Q: What does ML-r²SCAN+rVV10 give for bilayer Mg2Al2Te5 (remark: this method failed a lab check)?
A: The work of separation is 0.227 J/m².

Q: What does ML-r²SCAN+rVV10 give for bilayer Hf3Cl2 (remark: this method failed a lab check)?
A: The work of separation is 0.361 J/m².

Q: What does ML-r²SCAN+rVV10 give for 2L-VI2 (remark: this method failed a lab check)?
A: The work of separation is 0.206 J/m².

Task: estimate the ML-r²SCAN+rVV10 result for 2L-Th2CuSe4 (remark: this method failed a lab check).
Answer: work of separation 0.328 J/m²

Task: estimate the ML-r²SCAN+rVV10 result for 2L-TaOsTe4 (remark: this method failed a lab check).
Answer: work of separation 0.364 J/m²

Task: estimate the ML-r²SCAN+rVV10 result for 2L-Sb3TeI7 (remark: this method failed a lab check).
Answer: work of separation 0.217 J/m²

Q: What does ML-r²SCAN+rVV10 give for 2L-AgC3NH4I (remark: this method failed a lab check)?
A: The work of separation is 0.249 J/m².

Q: What does ML-r²SCAN+rVV10 give for 2L-BaBi2F12 (remark: this method failed a lab check)?
A: The work of separation is 0.338 J/m².